| formula | theory | remark | result |
|---|---|---|---|
| Al0.1875Ga0.8125N/Cd0.0625Zn0.9375O on GaN(0001) | ML-HSE06+SOC | this method failed a lab check | CBO (Cd0.0625Zn0.9375O relative to Al0.1875Ga0.8125N) -0.8 eV |
| In0.9375Ga0.0625As/indium phosphide grown on InP(110) | ML-HSE06+SOC | this method failed a lab check | CBO (InP relative to In0.9375Ga0.0625As) 0.4 eV |
| GaAs0.375P0.625/AlAs0.5P0.5 grown on GaAs(110) | ML-HSE06+SOC | this method failed a lab check | CBO (AlAs0.5P0.5 relative to GaAs0.375P0.625) -0.2 eV |
| CdSe/Zn0.3125Mg0.6875Se on GaSb(001) | ML-HSE06+SOC | this method failed a lab check | CBO (Zn0.3125Mg0.6875Se relative to CdSe) 1.0 eV |
| Si0.84375Ge0.15625/Zn0.9375Mg0.0625S grown on GaAs(110) | ML-HSE06+SOC | this method failed a lab check | CBO (Zn0.9375Mg0.0625S relative to Si0.84375Ge0.15625) 0.2 eV |
| Si0.15625Ge0.84375/Si0.9375Sn0.0625 grown on Si(001) | ML-HSE06+SOC | this method failed a lab check | CBO (Si0.9375Sn0.0625 relative to Si0.15625Ge0.84375) -0.3 eV |
| AlAs0.3125P0.5625Sb0.125/Si on GaAs(110) | ML-HSE06+SOC | this method failed a lab check | CBO (Si relative to AlAs0.3125P0.5625Sb0.125) -0.3 eV |
| In0.9375Al0.0625As0.1875P0.8125/InAs on InP(001) | ML-HSE06+SOC | this method failed a lab check | CBO (InAs relative to In0.9375Al0.0625As0.1875P0.8125) -0.5 eV |